Within ML-DFT (r2SCAN), Sc3Ag2Zn2 [I4mm, no. 107] is found to have an imaginary part of the dielectric constant due to interband transitions at 5 eV of 7.4. Y5BiS4 [C2/m, no. 12] was studied in ML-r²SCAN+rVV10, where its imaginary part of the dielectric constant due to interband transitions at 5 eV equals 5.6. Within ML-DFT (r2SCAN), ScRuIr2B2 [Cmmm, no. 65] is found to have an imaginary part of the dielectric constant due to interband transitions at 5 eV of 11. Hf2Mn4Sn6Sb3 [Amm2, no. 38] was studied in ML-DFT (r2SCAN), where its imaginary part of the dielectric constant due to interband transitions at 5 eV equals 10. Within ML-DFT (r2SCAN), AlGaSnGeBi2 [Cc] is found to have an imaginary part of the dielectric constant due to interband transitions at 5 eV of 9. Within ML-DFT (r2SCAN), La8Y4In4Fe3Co [Pm, no. 6] is found to have an imaginary part of the dielectric constant due to interband transitions at 5 eV of 6.2. Ni21InP20 [Pm-3m, no. 221] was studied in ML-DFT (r2SCAN), where its imaginary part of the dielectric constant due to interband transitions at 5 eV equals 8.1. Within ML-DFT (r2SCAN), Ba2GaSi [P2_1/m, no. 11] is found to have an imaginary part of the dielectric constant due to interband transitions at 5 eV of 5.7. CaY2Zn3Ag6Pd17Pt [P4mm, no. 99] was studied in ML-DFT (r2SCAN), where its imaginary part of the dielectric constant due to interband transitions at 5 eV equals 5.8. Within ML-DFT (r2SCAN), YCu2Ge2 [P4/nmm, no. 129] is found to have an imaginary part of the dielectric constant due to interband transitions at 5 eV of 9. Within ML-DFT (r2SCAN), Ca2AgZn7 [P-4m2, no. 115] is found to have an imaginary part of the dielectric constant due to interband transitions at 5 eV of 4.7. Within ML-DFT (r2SCAN), Sr2CaPd2Zn7 [R-3m, no. 166] is found to have an imaginary part of the dielectric constant due to interband transitions at 5 eV of 4.5.